ML estimates (not first-principles results).

Calculations on the (01-13) surface of PtCu2 in P-3m1 with ML-r²SCAN yield a work function φ of 5.0 eV. Calculations on RbPd<sub>5</sub>Sb<sub>3</sub> in #63 with ML-r²SCAN (remark: without LO-TO splitting) yield a highest-frequency Γ mode without LO–TO splitting of 217 1/cm. Calculations on a (010)-oriented Mn<sub>2</sub>CrS<sub>3</sub> surface in #72 with ML-r2SCAN+rVV10 yield an ionisation energy of 5.5 eV. Calculations on Ta<sub>0.76</sub>Lu<sub>0.24</sub>O<sub>0.9</sub>N<sub>0.9</sub> glass with ML-r2SCAN+rVV10 (remark: a learned potential made the glass) yield an elastic modulus of 137 GPa. With ML-HSE06 with spin–orbit coupling, we obtain for the Si<sub>0.75</sub>Ge<sub>0.25</sub>/Si<sub>0.875</sub>Ge<sub>0.125</sub> heterojunction on a (001) Si<sub>0.375</sub>Ge<sub>0.625</sub> substrate (remark: this method failed a lab check) a valence band step from Si<sub>0.875</sub>Ge<sub>0.125</sub> to Si<sub>0.75</sub>Ge<sub>0.25</sub> of 0.1 eV. With ML-GGA-PBEsol, we obtain for the (100) surface of Zr4CoSi in I422 a work function φ of 3.7 eV. With ML-r2SCAN with HSE06 band edges, we obtain for Fe<sub>Mg</sub> in SrMg<sub>2</sub>N<sub>2</sub> in #164 (remark: further charges may be stable) an ε(+1/0) − E<sub>v</sub> of 1.8 eV. With ML-r2SCAN+rVV10 with HSE06 band edges, we obtain for monolayer PtTe2 on V(110) (remark: this method failed a lab check) an n-type Schottky barrier height of 1.1 eV.